Read every value below as a machine-learned estimate of what the stated method would give, not as a calculation or measurement. Some random noise has been added.

Within surrogate r2SCAN, the segregation energy (best interface site versus semiconductor bulk, negative values favour pile-up) for the Al/Si(001) heterointerface hosting As at a site normally held by Si (remark: an idealized interface) comes to -0.9 eV.
Our surrogate r2SCAN estimate of the segregation energy (best interface site versus semiconductor bulk, negative values favour pile-up) for N at an interstitial site at the Cd/Si(001) interface (remark: an idealized interface) is -1.3 eV.
Q: What is the surrogate HSE06 defect-pair binding energy (all species neutral, positive for attraction) for Si2N2O (Cmc21) with the Ge-on-Si substitution sitting right next to a vacancy on the O sublattice? A: about 1.3 eV.
For the relaxed adhesion energy (work per area to split the interface, minimized over which surface keeps the impurity) of the interface between TiAl(101) and HfO2(001) (tetragonal zirconia structure) containing 6.5e14 C atoms per square centimetre (remark: this method failed a lab check: a work of adhesion's change between two substrates), surrogate r2SCAN+rVV10 yields 2.1 J/m².
For the interface segregation energy (lowest-energy interface site minus semiconductor bulk site) of the N_i defect at the interface of Si(001) with an overlayer of BaGe6 (relaxed from COD 4341768) (remark: an idealized interface), surrogate r2SCAN yields -2.4 eV.
What does surrogate HSE06 give for the stepwise interstitial binding energy of interstitial Pt held at a single C3V defect in Si (remark: all defects neutral)? about 3.3 eV.
Within the surrogate r2SCAN approximation, the segregation energy (best interface site versus semiconductor bulk, negative values favour pile-up) for Ta at an interstitial site at the boundary between SiGe(110) and a film of ZrSi2 (remark: an idealized interface) takes the value about -2.5 eV.
Our surrogate r2SCAN estimate of the segregation energy per dopant atom for a single Cu interstitial where amorphous Dy0.6Hf0.4O1.7 meets SiGe3(001) (remark: an idealized interface; a learned potential made the glass) is -1.6 eV.
We report the surrogate HSE06 defect-defect binding energy for an interstitial W atom and the Sc-on-Si substitution side by side in SiGe, ordered as zinc blende (the real alloy is random) (remark: all defects neutral) as 1.7 eV.
Surrogate HSE06 predicts the pair dissociation energy (energy needed to split the neutral pair into isolated neutral defects) for the 1NN complex of Nb at an interstitial site with the O-on-As substitution in zinc-blende BAs to be about 3.05 eV.
Surrogate r2SCAN+rVV10 puts the interfacial work of separation for the Ir(001)-on-IrO2(101) (rutile structure) interface carrying 1.1e15 atoms/cm² of C (remark: this method has passed no lab check, and failed one on pairs that react) at about 3.26 J/m².
In the case of the nearest-neighbour pair of the C_O substitutional defect and a single B atom replacing Ti in anatase TiO2, the neutral-pair binding energy from surrogate HSE06 is 2.6 eV.
If surrogate HSE06 is used for Al on a host lattice site immediately neighbouring Al on a host lattice site in silicon, the resulting neutral-pair binding energy (positive when the pair is more stable than its separate neutral parts) is about 0.08 eV.
In the case of interstitial B attached to a vacancy with three Ge on neighbouring lattice sites in silicon, the attachment energy (one extra neutral interstitial joining a neutral cluster, positive if bound) from surrogate HSE06 is 7.01 eV.
For a vacancy decorated with three Al on adjacent substitutional sites in silicon after capturing N at an interstitial site (remark: all defects neutral), we find the surrogate HSE06 binding energy of the added interstitial to be 5.3 eV.
The impurity-modified work of separation obtained with surrogate r2SCAN+rVV10 for the interface between Cr(110) and rock salt-type TiN(110) containing N at 11.9 atoms per nm² (remark: this method has passed no lab check, and failed one on pairs that react) is 2.4 J/m².
[surrogate HSE06] The capture energy (drop in energy on adding one neutral interstitial to the neutral cluster) for interstitial H added to the dopant-decorated vacancy Bi3V in Ge is about 1.88 eV.
For Sb at a site normally held by Si at the buried interface of Nb3Pt-covered Si(001) (remark: an idealized interface), surrogate r2SCAN gives the segregation energy per dopant atom as -1.5 eV.
